Machine-learning estimates, not calculations

## Nb$_3$Sn(111) [Pm$\bar{3}$n]/GaP(111)B [F$\bar{4}$3m]
surrogate r²SCAN+rVV10 results
remark: this method failed a lab check: work of separation
ideal work of separation: 3.1 J m-2

## Cmc21 MoP2(111) on Pnnm InS(100)
surrogate r²SCAN+rVV10 results
remark: this method failed a lab check: work of separation
ideal work of separation: 0.6 J m-2

## Rh(001) on LiGaO2(100) (β-NaFeO2 structure)
surrogate r²SCAN+rVV10 results
remark: this method failed a lab check: a work of adhesion's change between two substrates
ideal work of separation: 2.4 J m-2

## Ti$_2$AlN(0001) [P6$_3$/mmc]/BaNbO$_3$(111) [Pm$\bar{3}$m]
surrogate r²SCAN+rVV10 results
ideal work of separation: 2.9 J m-2

## Pnma NiGe(101) on Pnma Ni3B(001)
surrogate r²SCAN+rVV10 results
ideal work of separation: 3.7 J m-2

## Ta$_4$AlC$_3$(0001) [P6$_3$/mmc]/ZrB$_{12}$(111) [Fm$\bar{3}$m]
surrogate r²SCAN+rVV10 results
ideal work of separation: 7.8 J m-2

## I4/mcm Zr2Ni(110) on P4/nmm TaMoN(001)
surrogate r²SCAN+rVV10 results
ideal work of separation: 2.8 J m-2

## Ag$_2$BaGeS$_4$(110) [I$\bar{4}$2m]/ZrO$_2$(111) [Fm$\bar{3}$m]
surrogate r²SCAN+rVV10 results
ideal work of separation: 0.5 J m-2

## TiAl(101)/rutile-type GeO$_2$(101)
surrogate r²SCAN+rVV10 results
remark: this method failed a lab check: a work of adhesion's change between two substrates
ideal work of separation: 5 J m-2

## SmRh(110) [Pm$\bar{3}$m]/Fe$_2$B(001) [I4/mcm]
surrogate r²SCAN+rVV10 results
ideal work of separation: 3.6 J m-2

## Ti$_3$AlC$_2$(0001) [P6$_3$/mmc]/Pd$_7$Se$_2$(10$\bar{1}$) [P2$_1$/c]
surrogate r²SCAN+rVV10 results
ideal work of separation: 4.6 J m-2

## LuIr$_2$(110) [Fd$\bar{3}$m]/HgPo(110) [Fm$\bar{3}$m]
surrogate r²SCAN+rVV10 results
ideal work of separation: 2.7 J m-2